Predictions of a model fitted to DFT (not calculations)

glassy Ga–Bi–O (22.4 at.% Ga, 17.6 at.% Bi and 60 at.% O) was studied in ML-r2SCAN+rVV10 (remark: a learned potential made the glass), where its formation energy per atom (E_form) equals -1.68 eV/atom.

glassy La–Al–O–N (23.4 at.% La, 21.6 at.% Al, 29.7 at.% O and 25.3 at.% N) was studied in ML-r2SCAN+rVV10 (remark: a learned potential made the glass), where its formation energy per atom (E_form) equals -2.50 eV/atom.

orthorhombic Pd2B (101) on a trigonal GeO2 (10-10) substrate was studied in ML-r2SCAN+rVV10 with HSE06 band edges (remark: this method failed a lab check), where its electron barrier height equals 1.84 eV.

ML Bi2Te3 in contact with Rh (110) was studied in ML-r2SCAN+rVV10 with HSE06 band edges (remark: this method failed a lab check), where its electron barrier height equals -0.48 eV.

Ta5Si3 on AlN(10-10) was studied in ML-r2SCAN with HSE06 band edges (remark: this method failed a lab check), where its electron barrier height equals 2.50 eV.

a Ga3Pt5(221) slab in #65 was studied in ML-r²SCAN, where its r²SCAN adsorption energy of H equals -0.57 eV.

Cmce Ba5Sb4(100) on Pnma ThSe2(001) was studied in ML-r2SCAN+rVV10 with HSE06 band edges, where its valence band offset ΔEv (positive if lower in ThSe2) equals 0.63 eV.

Within ML-r2SCAN+rVV10, glassy GaGeSi (atomic ratio Ga:Ge:Si = 18:35:47) (remark: a learned potential made the glass) is found to have a ρ of 4.46 g/cc.

GaAs0.5Sb0.5/In0.1875Ga0.8125As on Si0.71875Ge0.1875Sn0.09375(001) was studied in ML-HSE06+SOC (remark: this method failed a lab check), where its valence band offset ΔEv (positive if lower in In0.1875Ga0.8125As) equals 0.55 eV.

Within ML-r2SCAN+U, Mo7Ba24SeO48 in #53 is found to have a mh* of 8.7 mₑ.

an Y4Ca5Ge10(104) slab in #38 was studied in ML-r²SCAN, where its work function φ equals 3.53 eV.

Within an ML model of the study of a defect (r2SCAN+rVV10, against HSE06's band edges), a substitutional C impurity at the N site in ordered HfNI0.5Br0.5 in #11 (remark: further charges may be stable) is found to have a defect formation energy for a midgap Fermi level, minimized over the allowed atomic chemical potentials of 1.72 eV.

Hf3Rb4GeI4Cl14 in #6 was studied in ML-r2SCAN+rVV10, where its predicted band gap Eg equals 3.10 eV.

Ni on Co's site in SrCo2O4 in Pnma was studied in ML-r2SCAN with HSE06 band edges (remark: further charges may be stable), where its (0/1−) defect level above the top of the valence band equals 1.78 eV.

ordered Rb0.125Na0.875HgSBr in #25 was studied in ML-r2SCAN+rVV10, where its ΔEf equals -0.98 eV/atom.

Within ML-HSE06, a substitutional Sr impurity at the Ag site in Ag2SO3 in #14 (remark: further charges may be stable) is found to have a (1+/0) defect level above the top of the valence band of 2.66 eV.

the CaZrO3–CaTiO3 heterointerface on BaTiO3(001) was studied in an ML model of a dielectric-dependent hybrid+SOC (remark: this method failed a lab check), where its conduction band offset ΔEc (positive if lower in CaZrO3) equals -1.89 eV.

glassy GeTeS (atomic ratio Ge:Te:S = 58:35:7) was studied in ML-r2SCAN+rVV10 (remark: a learned potential made the glass), where its Young's modulus E equals 37.4 GPa.

Ru (0001) bonded to Ti-ended CaTiO3 (010) (orthorhombic perovskite structure) was studied in ML-r2SCAN+rVV10 (remark: this method failed a lab check), where its work of separation equals 1.87 J/m².

Within ML-r2SCAN+rVV10, La4AsTe3 in #166 is found to have a predicted band gap Eg of 0.00 eV.

Within ML-r2SCAN+U, a Na2Ca6Zn8H3Sn15BO45(110) slab in #1 is found to have a surface energy of 1.12 J/m².

Within ML-r²SCAN, a Mo2TiC2(10-110) slab in #166 is found to have a surface energy of 2.14 J/m².

Gd10Lu5P9 in R3m was studied in ML-HSE06, where its predicted band gap Eg equals 0.00 eV.

WCu3O5 in #7 was studied in ML-HSE06, where its electronic contribution to the dielectric constant equals 6.87.